A fitted model's guesses for possibly hypothetical materials.

With ML-r2SCAN+D4, we obtain for the monoclinic Sc4SbO4Br (11-1) surface (P2/m) a VBM depth below vacuum of 4.0 eV. With ML-DFT-r2SCAN, we obtain for tetragonal ordered Al2W2.5Mo0.5 (P4/mmm) an estimated bandgap of 0.0 eV.